# Surrogate-model predictions for known or invented materials

Calculations on melt-quenched amorphous Se₅₁Ge₂₉Si₂₀ with ML-r²SCAN (remark: a learned potential made the glass) yield an ε_s of 12.3.
Calculations on ZnLa₂SiO₆(112̄0) surface in R3̄ with ML-GGA-PBEsol yield a surface energy per unit area of 1.11 J m-2.
With ML-r²SCAN, we obtain for SnHgCuAgS₄ in I4̄ a total (electronic + ionic) dielectric constant of 16.5.
With ML-r2SCAN with HSE06's shift, we obtain for melt-quenched amorphous Zr₀.₆₈La₀.₃₂O₀.₉₄N₀.₆ (remark: a learned potential made the glass; this method failed a lab check) an estimated E_g (Tauc) of 3.19 eV.
Calculations on melt-quenched amorphous ZnO-SiO₂-Ga₂O₃ (molar ratio 53.3:35.6:11.1) with ML-r2SCAN+rVV10 (remark: a learned potential made the glass) yield an E of 82 GPa.
Calculations on the interface of Na₀.₅K₀.₅TaO₃ with Pb₀.₅Ba₀.₅SnO₃ on a (001) SrZr₀.₅Hf₀.₅O₃ substrate with an ML model of a dielectric-dependent hybrid + spin-orbit coupling (remark: this method failed a lab check) yield a barrier height for electrons going from K₀.₅Na₀.₅TaO₃ to Ba₀.₅Pb₀.₅SnO₃ of -0.61 eV.
With an ML model of a dielectric-dependent hybrid + spin-orbit coupling, we obtain for the interface of Ba₀.₅Pb₀.₅Hf₀.₇₅Ge₀.₂₅O₃ with LaLuO₃ on a (001) KTa₀.₇₅Nb₀.₂₅O₃ substrate (remark: this method failed a lab check) a barrier height for electrons going from Ba₀.₅Pb₀.₅Hf₀.₇₅Ge₀.₂₅O₃ to LaLuO₃ of 2.61 eV.
Calculations on LaOs₂ in contact with SiGe (001) with ML-r²SCAN yield an interfacial energy of -0.87 J m-2.
Calculations on hexagonal Zr₅Si₃ (101̄0) with a monoclinic Lu₂Si₂O₇ (010) overlayer with ML-r2SCAN+rVV10 (remark: this method failed a lab check) yield an ideal work of separation (W_sep) of 2.36 J m-2.
Calculations on Ta9Nb3MoN13 in P-1 with ML-r²SCAN yield an estimated energy gap of 0.00 eV.
With ML-r²SCAN, we obtain for amorphous La71Si29 oxynitride with 22% N (remark: a learned potential made the glass) an estimated gap with tail states of 3.07 eV.
With ML-r²SCAN, we obtain for PuS₂O₆ in P2₁/c an effective mass (holes) of 6.4 m₀.
With ML-r2SCAN+rVV10, we obtain for AuLiTe₂ in C2/m (remark: without LO-TO splitting) a highest Γ-point phonon frequency of 227 cm^-1.
Calculations on the interface of In₀.₉₃₇₅Ga₀.₀₆₂₅As₀.₅P₀.₅ with InAs on a (001) AlSb substrate with ML-HSE06 + spin-orbit coupling (remark: this method failed a lab check) yield a barrier height for electrons going from In₀.₉₃₇₅Ga₀.₀₆₂₅As₀.₅P₀.₅ to InAs of -0.22 eV.
With ML-HSE, we obtain for melt-quenched amorphous Si₀.₆₃Ta₀.₃₇O₁.₆₄N₀.₃₆ (remark: a learned potential made the glass) an estimated gap with tail states of 3.65 eV.
Calculations on SnCsS₃ in P1̄ with ML-r²SCAN yield an effective mass of electrons of 0.78 m₀.